ML estimates for known or invented materials (not calculations).

We ran ML-r2SCAN meta-GGA on YNi2Si2 in P4/nmm and found that its bulk modulus is 152 GPa.
We ran ML-r2SCAN meta-GGA on a (10$\bar{1}$4)-oriented surface of rhombohedral disilicon trioxide in R$\bar{3}$c, No. 167 and found that its ionization potential is 6.35 eV.
We ran ML-r2SCAN meta-GGA on C in Pt at 850 K and found that its free energy of segregation to grain boundaries is -0.31 eV.
We ran ML-r2SCAN with HSE06 band edges on aluminum replacing silicon (AlSi) in monoclinic BaSi(PO$_{4}$)$_{2}$ in C2/m, No. 12 (remark: further charges may be stable) and found that its transition level above valence band (0/-1) is 1.50 eV.
When melt-quenched amorphous hafnium lanthanum scandium oxide (Hf$_{0.66}$La$_{0.18}$Sc$_{0.16}$O$_{1.83}$) is calculated with ML-r2SCAN+rVV10 (remark: a learned potential made the glass), the formation energy is -3.77 eV/atom.
When Ag$_{2}$SO$_{4}$(011) (Fddd)/Cu$_{2}$GeSe$_{3}$(010) (Cc) is calculated with ML-r2SCAN+rVV10 (remark: this method failed a lab check), the work of separation is 0.84 J/m².
When a (110)-oriented surface of cubic Mo$_{3}$Mg$_{2}$N in P4$_{1}$32, No. 213 is calculated with ML-r2SCAN meta-GGA, the work function is 3.74 eV.
When BaLaAuO4 in I4mm (at 300 K) is calculated with ML-r2SCAN meta-GGA, the isotopically pure lattice thermal conductivity is 3.7 W/(m K).
We ran ML-r2SCAN meta-GGA on In$_{3}$Pb on top of a-SiO$_{2}$ (remark: a learned potential made the glass; this method failed a lab check) and found that its effective work function is 3.94 eV.
We ran ML-HSE06 hybrid DFT on fluorine replacing oxygen (FO) in monoclinic dizinc pyrophosphate in C2/m, No. 12 (remark: further charges may be stable) and found that its transition level above valence band (+1/0) is 4.93 eV.
When orthorhombic Ta$_{14}$WFe in Cmmm, No. 65 is calculated with ML-r2SCAN meta-GGA, the plasma frequency is 5.25 eV.
When HfPd$_{3}$ deposited on CdTe(110) is calculated with ML-r2SCAN with HSE06 band edges (remark: this method failed a lab check), the electron barrier is 0.14 eV.
When tetragonal GdZnAsO in P4/nmm, No. 129 is calculated with ML-r2SCAN meta-GGA, the predicted band gap is 1.35 eV.
We ran ML-r2SCAN meta-GGA on Sc5Sn3 on diamond(001) and found that its interface energy is 3.17 J/m².
When the (-122) surface of Ca15Fe9Co6As25P5 in P1 is calculated with ML-r2SCAN+rVV10, the work function is 4.02 eV.
We ran ML-r2SCAN+rVV10 on melt-quenched amorphous SiCaON (30.7 at.% Si, 5 at.% Ca, 60.5 at.% O and 3.9 at.% N) (remark: a learned potential made the glass) and found that its density is 2.43 g/cm³.